Estimated by a model fitted to DFT

monoclinic HfO2 in P21/c, vacancy of O next to interstitial Li by surrogate HSE06 -> fixed-charge binding energy (q = +3) -0.17 eV
SiC in P63mc, N in interstitial configuration in the +1 charge state, 4H by ML-predicted r2SCAN -> migration barrier 2.48 eV
monoclinic ZrO2, Ag at a Zr site next to a F atom occupying an O site by ML-predicted HSE06 (remark: shallow levels aren't counted) -> transition level for +1/0 relative to the VBM 0.68 eV
diamond cubic Si in Fd-3m, 1NN complex of Zn on the Si sublattice with Au at a site normally held by Si by estimated HSE06 -> binding energy (positive if they attract) (between neutral defects) 1.68 eV